Properties predicted by machine learning for known or invented materials (not first-principles results).

amorphous P54W46 oxynitride with 47% N by ML-r2SCAN+rVV10 (remark: a learned potential made the glass) => E_form -1.5 eV atom⁻¹
amorphous Fe73Si19Pt8 by ML-DFT-r2SCAN (remark: a learned potential made the glass) => E_form -0.1 eV atom⁻¹
non-crystalline zirconium-nitrogen (19 at.% Zr and 81 at.% N, mass density 2.512 g cm⁻³) by ML-r2SCAN+rVV10 (remark: a learned potential made the glass) => E_form -0.6 eV atom⁻¹
non-crystalline Sn-Ge-Zn-O (cation ratio Sn:Ge:Zn = 40:35:25) by ML-r2SCAN+rVV10 (remark: a learned potential made the glass) => E_form -1.7 eV atom⁻¹
amorphous Ge62Lu38 oxide by ML-r2SCAN+rVV10 (remark: a learned potential made the glass) => E_form -2.4 eV atom⁻¹
amorphous In45Sn30Hf21Zn4 oxide by ML-r2SCAN+rVV10 (remark: a learned potential made the glass) => E_form -2.2 eV atom⁻¹
non-crystalline IGO (Ga:In = 63:37) by ML-r2SCAN+rVV10 (remark: a learned potential made the glass) => E_form -1.9 eV atom⁻¹
amorphous Sb45Mg41Ge14 oxide by ML-r2SCAN+rVV10 (remark: a learned potential made the glass) => E_form -2.1 eV atom⁻¹
non-crystalline La24.3Zr13.6O59N3.1 by ML-r2SCAN+rVV10 (remark: a learned potential made the glass) => E_form -3.6 eV atom⁻¹
non-crystalline Lu-Ti-O (cation ratio Lu:Ti = 70:30) by ML-r2SCAN+rVV10 (remark: a learned potential made the glass) => E_form -3.6 eV atom⁻¹
amorphous Hf81Sr11Si8 oxynitride with 47% N by ML-r2SCAN+rVV10 (remark: a learned potential made the glass) => E_form -2.7 eV atom⁻¹
non-crystalline phosphorus-carbon (72 at.% P and 28 at.% C, mass density 2.599 g cm⁻³) by ML-r2SCAN+rVV10 (remark: a learned potential made the glass) => E_form 0.2 eV atom⁻¹